F4̄3m InP(100) covered by R3̄m KLuS₂(0001), lattice match 2; ML-r2SCAN+rVV10 (remark: this method failed a lab check); interfacial work of separation: 0.54 J m⁻²
P2₁/c SrBiO₃(101̄) covered by P4/nmm CuMnAs(001); ML-r2SCAN+rVV10 (remark: this method failed a lab check); interfacial work of separation: 2.67 J m⁻²
F4̄3m ScPdSb(110) covered by P3̄m1 Ni₂In₃(011̄1); ML-r2SCAN+rVV10 (remark: this method failed a lab check); interfacial work of separation: 1.76 J m⁻²
Fm-3m CaSe(100) on P42/mnm CoF2(101); ML-r2SCAN+rVV10 (remark: this method failed a lab check); interfacial work of separation: 0.81 J m⁻²
Cmcm SrSn(010) on P4/nmm NdSF(001); ML-r2SCAN+rVV10 (remark: this method failed a lab check); interfacial work of separation: 0.75 J m⁻²
P3̄1m Ta₂N(101̄0) covered by I4̄ ZnGa₂S₄(100), lattice match 3; ML-r2SCAN+rVV10 (remark: this method failed a lab check); interfacial work of separation: 2.20 J m⁻²
Fm-3m TaC(100) on C2/c Ta2O5(100); ML-r2SCAN+rVV10 (remark: this method failed a lab check); interfacial work of separation: 1.36 J m⁻²
R3̄m Sb(0001) covered by R3̄c MgCO₃(101̄4); ML-r2SCAN+rVV10 (remark: this method failed a lab check); interfacial work of separation: 0.29 J m⁻²